Machine-learning estimates, not calculations

surrogate r2SCAN+rVV10 gives P-3m1 BaMg2As2(10-11) on Fm-3m SrS(100) a work of separation of 0.84 J/m².